| compound | functional | remark | ΦBn [eV] |
|---|---|---|---|
| YCo5(10-10) (P6/mmm)/Al2O3(0001) (R-3c) stack | ML-r2SCAN+rVV10 with HSE06 band edges | this method failed a lab check | 3.76 |
| Ti(10-11) (P63/mmc)/Ca2V2O7(001) (P-1) stack | ML-r2SCAN+rVV10 with HSE06 band edges | this method failed a lab check | 0.54 |
| Ti2InN(0001) (P63/mmc)/PbTe(100) (Fm-3m) stack | ML-r2SCAN+rVV10 with HSE06 band edges | this method failed a lab check | -0.07 |
| WC(10-10) (P-6m2)/GaP(110) (F-43m) stack | ML-r2SCAN+rVV10 with HSE06 band edges | this method failed a lab check | 0.76 |